Learned estimates of DFT results (not simulated directly).

With ML-r2SCAN+rVV10, we obtain for tetragonal ordered Cs₀.₅Rb₀.₅ScO₂ [No. 129] (remark: without LO-TO splitting) an ω_max(Γ) of 706 cm⁻¹.
With ML-HSE, we obtain for BaBiIO6 [P312] (remark: without LO-TO splitting) an ω_max(Γ) of 692 cm⁻¹.
Calculations on cubic intermetallic Mg₂Cd₅Ni₆Mo₉ [No. 227] with ML-r²SCAN (remark: without LO-TO splitting) yield an ω_max(Γ) of 312 cm⁻¹.
With ML-r²SCAN, we obtain for orthorhombic strontium bismuth nickel selenide SrBi₂NiSe₅ [No. 62] (remark: without LO-TO splitting) an ω_max(Γ) of 231 cm⁻¹.
With ML-r²SCAN, we obtain for Ag3SbSe3 [Pna21] (remark: without LO-TO splitting) an ω_max(Γ) of 220 cm⁻¹.
With ML-r2SCAN+U, we obtain for monoclinic niobium bismuth oxide Nb₉BiO₂₅ [No. 5] (remark: without LO-TO splitting) an ω_max(Γ) of 951 cm⁻¹.
With ML-r2SCAN+rVV10, we obtain for Ba5YGaTe2Se6 [P2221] (remark: without LO-TO splitting) an ω_max(Γ) of 241 cm⁻¹.
With ML-r2SCAN+rVV10, we obtain for cubic ordered Hf₀.₆Zr₀.₄F₄ [No. 215] (remark: without LO-TO splitting) an ω_max(Γ) of 685 cm⁻¹.
With ML-r2SCAN+U, we obtain for orthorhombic vanadium nickel bismuth oxide V₉Ni₃BiO₂₁ [No. 33] (remark: without LO-TO splitting) an ω_max(Γ) of 787 cm⁻¹.
Calculations on monoclinic lanthanum beryllium oxide La₂BeO₄ [No. 14] with ML-PBEsol+U (remark: without LO-TO splitting) yield an ω_max(Γ) of 807 cm⁻¹.
With ML-r²SCAN, we obtain for tetragonal Ag₂MgGeS₄ [No. 82] (remark: without LO-TO splitting) an ω_max(Γ) of 380 cm⁻¹.
With ML-r²SCAN, we obtain for Sr3Si2O7 [P21/c] (remark: without LO-TO splitting) an ω_max(Γ) of 1049 cm⁻¹.
With ML-r²SCAN, we obtain for monoclinic potassium yttrium actinium selenide K₃YAc₂Se₆ [No. 12] (remark: without LO-TO splitting) an ω_max(Γ) of 178 cm⁻¹.
Calculations on monoclinic hafnium technetium tin oxide Hf₃TcSn₄O₁₂ [No. 6] with ML-HSE (remark: without LO-TO splitting) yield an ω_max(Γ) of 776 cm⁻¹.
Calculations on Cd4GeI4 [C2/m] with ML-r2SCAN+rVV10 (remark: without LO-TO splitting) yield an ω_max(Γ) of 230 cm⁻¹.
Calculations on RbAuO2 [Pmmm] with ML-r²SCAN (remark: without LO-TO splitting) yield an ω_max(Γ) of 590 cm⁻¹.
With ML-r2SCANh, we obtain for orthorhombic Mg₃Si₃WN₈ [No. 31] (remark: without LO-TO splitting) an ω_max(Γ) of 1064 cm⁻¹.
Calculations on orthorhombic YRhSeS₂ [No. 62] with ML-HSE06+D3 (remark: without LO-TO splitting) yield an ω_max(Γ) of 368 cm⁻¹.
With ML-r²SCAN, we obtain for BaCa7Ta7NbO28 [P21] (remark: without LO-TO splitting) an ω_max(Γ) of 904 cm⁻¹.
With ML-r²SCAN, we obtain for orthorhombic strontium dysprosium sulfide SrDy₂S₄ [No. 62] (remark: without LO-TO splitting) an ω_max(Γ) of 338 cm⁻¹.
Calculations on trigonal Sr₃Ga₃Ge₂NbO₁₄ [No. 150] with ML-r²SCAN (remark: without LO-TO splitting) yield an ω_max(Γ) of 847 cm⁻¹.
With ML-r2SCAN+rVV10, we obtain for Zr3TeS5 [P21/c] (remark: without LO-TO splitting) an ω_max(Γ) of 360 cm⁻¹.
Calculations on BaNa28Al9RuO32 [C2/m] with ML-r²SCAN (remark: without LO-TO splitting) yield an ω_max(Γ) of 854 cm⁻¹.
Calculations on orthorhombic europium thulium gold telluride EuTmAuTe₃ [No. 63] with ML-PBEsol+U (remark: without LO-TO splitting) yield an ω_max(Γ) of 144 cm⁻¹.
Calculations on triclinic barium calcium platinum oxide Ba₂CaPtO₆ [No. 2] with ML-r²SCAN (remark: without LO-TO splitting) yield an ω_max(Γ) of 745 cm⁻¹.
With ML-r2SCANh, we obtain for Rb7NaNb8O16F16 [Pm] (remark: without LO-TO splitting) an ω_max(Γ) of 968 cm⁻¹.
With ML-r2SCAN+rVV10, we obtain for triclinic barium yttrium gallium sulfide Ba₂YGaS₅ [No. 2] (remark: without LO-TO splitting) an ω_max(Γ) of 386 cm⁻¹.
With ML-r²SCAN, we obtain for Li2Mg6ZrTe4Se5 [C2/m] (remark: without LO-TO splitting) an ω_max(Γ) of 317 cm⁻¹.
Calculations on rhombohedral Se₃N₂ [No. 167] with ML-r²SCAN (remark: without LO-TO splitting) yield an ω_max(Γ) of 1472 cm⁻¹.
Calculations on cubic LiBaLaIrO₆ [No. 216] with ML-r²SCAN (remark: without LO-TO splitting) yield an ω_max(Γ) of 744 cm⁻¹.
Calculations on monoclinic lanthanum barium oxide La₂Ba₂O₅ [No. 15] with ML-r2SCANh (remark: without LO-TO splitting) yield an ω_max(Γ) of 513 cm⁻¹.
Calculations on orthorhombic SiSCl₂ [No. 33] with ML-r²SCAN (remark: without LO-TO splitting) yield an ω_max(Γ) of 654 cm⁻¹.